Estimated by a model fitted to DFT

Q: What does estimated r2SCAN+rVV10 give for Pm-3m TaIr3(110) on C2/m NbAs2(001)?
A: The work of separation per unit area is 4.22 J m-2.

Q: What does estimated r2SCAN+rVV10 give for cubic TmAu(110) grown on rhombohedral Zr3O(10-11)?
A: The work of separation per unit area is 2.66 J m-2.

Q: What does estimated r2SCAN+rVV10 give for a Fe(110) coating on Sn-ended SrSnO3(010) (orthorhombic perovskite type) (remark: this method failed a lab check: a work of adhesion's change between two substrates)?
A: The interface separation energy is 2.54 J m-2.

Q: What does estimated r2SCAN+rVV10 give for tetragonal CoGa3(001) grown on tetragonal Ba2ZrO4(001) (remark: this method failed a lab check: work of separation)?
A: The work of separation per unit area is 1.3 J m-2.

Q: What does estimated r2SCAN+rVV10 give for cubic Li2Te(110) grown on monoclinic PrCuS2(001)?
A: The work of separation per unit area is 0.54 J m-2.

Task: estimate the estimated r2SCAN+rVV10 result for hexagonal MoN(10-10) grown on orthorhombic PtGe2(110).
Answer: work of separation per unit area 1.91 J m-2

Q: What does estimated r2SCAN+rVV10 give for P-6m2 WC(10-10) on P-62m TaN(10-11)?
A: The work of separation per unit area is 3.71 J m-2.

Q: What does estimated r2SCAN+rVV10 give for Pnma PdSi(101) on Fm-3m TaN(100)?
A: The work of separation per unit area is 2.07 J m-2.

Q: What does estimated r2SCAN+rVV10 give for rhombohedral Sr2NBr(10-14) grown on half-Heusler LiAlSi(110)?
A: The work of separation per unit area is 0.89 J m-2.

Task: estimate the estimated r2SCAN+rVV10 result for α-V2C(010) grown on cubic BeS(110) (remark: this method failed a lab check: work of separation).
Answer: work of separation per unit area 2.37 J m-2

Task: estimate the estimated r2SCAN+rVV10 result for Pnma NiGe(011) on Im-3m Nb(110).
Answer: work of separation per unit area 3.41 J m-2

Q: What does estimated r2SCAN+rVV10 give for Fm-3m ScSb(100) on Fm-3m Al(110)?
A: The work of separation per unit area is 1.09 J m-2.